Machine-learning estimates, not calculations

tetragonal Fe2B(001)/orthorhombic NiSi(001) / ML-r2SCAN+rVV10 / work of separation: 3.94 J/m²
Fm-3m TaN(100) on P-3m1 Ti2O(0001) / ML-r2SCAN+rVV10 / work of separation: 4.33 J/m²
cubic Ca(110)/cubic CaSe(100) / ML-r2SCAN+rVV10 (remark: this method failed a lab check: work of separation) / work of separation: 0.55 J/m²
full-Heusler Co2MnAl(100)/cubic LaRu2(111) / ML-r2SCAN+rVV10 / work of separation: 3.21 J/m²
rhombohedral NiS(11-20)/orthorhombic Ag3Sn(001) / ML-r2SCAN+rVV10 / work of separation: 1.09 J/m²
P6/mmm ZrB2(0001) on Pm-3m TlCl(100) / ML-r2SCAN+rVV10 (remark: this method failed a lab check: work of separation) / work of separation: 0.57 J/m²
P4/nmm CaHI(001) on Fm-3m SrS(100) / ML-r2SCAN+rVV10 / work of separation: 0.24 J/m²
orthorhombic Pt2Ge3(100)/rhombohedral LiPb(11-20) / ML-r2SCAN+rVV10 / work of separation: 1.74 J/m²
tetragonal ZrAl3(001)/face-centered cubic Pd(111) / ML-r2SCAN+rVV10 / work of separation: 4.82 J/m²
face-centered cubic Pd(110)/tetragonal Dy2O2Te(103) / ML-r2SCAN+rVV10 (remark: this method failed a lab check: work of separation) / work of separation: 1.82 J/m²
cubic HoTl(110)/cubic MnSe(100) / ML-r2SCAN+rVV10 (remark: this method failed a lab check: work of separation) / work of separation: 1.4 J/m²
P-3m1 Ag2F(01-11) on I4/mcm Ta2Si(101) / ML-r2SCAN+rVV10 / work of separation: 2.5 J/m²
orthorhombic PtSi(101)/tetragonal Nb5Se4(110) / ML-r2SCAN+rVV10 / work of separation: 1.51 J/m²
orthorhombic Zr3AlN(010)/CsCl-type TbMg(110) / ML-r2SCAN+rVV10 / work of separation: 2.53 J/m²
Fdd2 Y3Ge5(010) on P63/mmc Zr3Al3C5(0001) / ML-r2SCAN+rVV10 / work of separation: 2.02 J/m²
hexagonal NiSb(10-10)/cubic BeSe(100) / ML-r2SCAN+rVV10 (remark: this method failed a lab check: work of separation) / work of separation: 0.66 J/m²
rhombohedral NiS(10-11)/rhombohedral ZnSnF6(01-12) / ML-r2SCAN+rVV10 (remark: this method failed a lab check: work of separation) / work of separation: 0.51 J/m²
Pmc21 AlInN2(100) [wurtzite (11-20)] on F-43m ZnS(110) / ML-r2SCAN+rVV10 / work of separation: 0.64 J/m²
tetragonal FeNi(001)/tetragonal TaRu(101) / ML-r2SCAN+rVV10 / work of separation: 4.78 J/m²
P4/mmm TiAlN2(001) [rock salt (100)] on Pnnm OsP2(101) / ML-r2SCAN+rVV10 (remark: this method failed a lab check: work of separation) / work of separation: 2.61 J/m²
P4132 Ta3Al2C(110) on I-42d CdSnP2(110) / ML-r2SCAN+rVV10 (remark: this method failed a lab check: work of separation) / work of separation: 2.68 J/m²
I-42d CuGaSe2(101) on P63/mmc CuScO2(11-22) / ML-r2SCAN+rVV10 / work of separation: 1.34 J/m²
orthorhombic AuSn4(001)/cubic BAs(111)A / ML-r2SCAN+rVV10 (remark: this method failed a lab check: work of separation) / work of separation: 1.55 J/m²
rhombohedral perovskite LaCuO3(01-12)/bcc Cr(100) / ML-r2SCAN+rVV10 / work of separation: 6.05 J/m²